Predictions of a model fitted to DFT for real and hypothetical materials

When a neutral Ni vacancy in Ni3MnS4 (P-43m) (Ni-rich) is calculated with ML-r2SCAN+rVV10, the E_f is 0.94 eV.

When Al(111) on B-ended Mo2B(001) (CuAl2 structure) is calculated with ML-r2SCAN+rVV10 (remark: this method failed a lab check), the interface separation energy is 3.16 J/m^2.

When melt-quenched amorphous Al-H (14 at.% H, balance Al, 2.218 g/cc) is calculated with ML-r2SCAN+rVV10 (remark: a learned potential made the glass), the formation energy per atom (E_form) is 0.09 eV per atom.

We ran ML-r2SCAN+rVV10 with HSE06 band edges on HoMg(100) (Pm-3m) on top of CaMgC2O6(10-14) (R-3) (remark: this method failed a lab check; 4f levels left out) and found that its n-type barrier height is 1.43 eV.

When ZrMg3 (P4/mmm, no. 123) is calculated with ML-r2SCAN, the plasma frequency is 4.12 eV.

We ran ML-r2SCAN on the (100) surface of AuHf (Cmcm, no. 63) and found that its workfunction is 4.34 eV.

When a dilute Ti solute in Ta (Im-3m) is calculated with ML-r2SCAN, the heat of solution with respect to the pure elemental solute is 0.30 eV.

When a film of Sb(0001) on Al-terminated 211 MAX-structured Ti2AlN(0001) is calculated with ML-r2SCAN+rVV10 (remark: this method failed a lab check), the interface separation energy is 0.83 J/m^2.

When FeTe2O5 (Pbcn) is calculated with ML-r2SCAN+U (remark: without LO-TO splitting), the highest Γ-point phonon frequency is 780 cm^-1.

When the (100) surface of Mn2Pt3Al (Cmmm) is calculated with ML-r2SCAN, the surface energy γ is 1.90 J/m^2.

When Ru3V3Ta2C (P-31m, no. 162) is calculated with ML-r2SCAN, the modulus of rigidity (G) is 120 GPa.

When CuSrGe4S10 (P4/ncc, no. 130) is calculated with ML-r2SCAN (remark: without LO-TO splitting), the highest Γ-point phonon frequency is 449 cm^-1.

We ran ML-HSE06 on Ga3BN4 (Cm, no. 8) and found that its formation energy per atom is -0.50 eV per atom.

When the (001) surface of Ni4Sb2O (I4/mmm, no. 139) is calculated with ML-r2SCAN+rVV10, the surface energy γ is 0.54 J/m^2.

We ran an ML model of a learned potential on amorphous As56Ge15Ga9Te20 and found that its density is 4.98 g/cm^3.

We ran ML-r2SCAN on ScHf3N4 (Pm-3m, no. 221) and found that its average linear thermal expansivity at T = 300 K is 6.6 10⁻⁶/K.